Estimates, from a fitted model

For each compound: ML-estimated band gap [electronvolts]; ML-estimated Debye characteristic temperature [K]; ML-estimated volume per atom [Å³]
Li$_{0.96}$Cu$_{0.04}$Sb$_3$PbS$_6$ | 1.44 206 24
YbHfO3 | 2.04 423 12.8
CsGeI$_{1.1}$Br$_{1.9}$ | 2.06 134 39
Si0.99C0.01O2 | 8.77 578 12.9
CaBa$_2$N$_2$ | 1.41 217 24
K$_{0.08}$Ga$_2$Ag$_{0.92}$O$_{3.5}$ | 3.11 377 12.1
BaHf0.6Zr0.4S3 | 1.78 283 24
Ca$_2$CuCl$_{1.8}$Br$_{0.2}$O$_2$ | 2.09 336 16.3
Cs3DyTe3O12 | 3.29 287 17.2
SiNF (space group R$\bar{3}$m, No. 166) | 6.53 641 11.6
Zn$_{0.9}$Co$_{0.1}$S | 3.06 336 19.6
AsSI$_{0.97}$Br$_{0.03}$ | 2.04 151 29
Cd3PS4F | 2.80 221 21
Te$_{0.92}$Se$_{0.08}$ | 0.43 152 33
PbSe$_{0.7}$S$_{0.3}$ | 0.25 168 28
Sb$_{0.67}$Ag$_3$As$_{0.33}$S$_3$ (space group R3c, No. 161) | 1.95 132 22
Ga$_{0.1}$Y$_{1.9}$O$_3$ | 5.85 497 14.6
KGd0.75Er0.25S2 (space group R-3m) | 3.75 279 26
AgCaScF$_6$ | 5.76 351 13.1
Ag0.95Na0.05HgSBr | 2.19 119 26
CsPr0.97La0.03HgSe3 | 2.39 152 32
Ge$_2$N$_6$ | 3.87 511 12.2
La$_{1.75}$Bi$_{0.25}$ZnTiO$_6$ | 3.13 422 12.6
KCPbO$_3$F | 4.37 249 16.2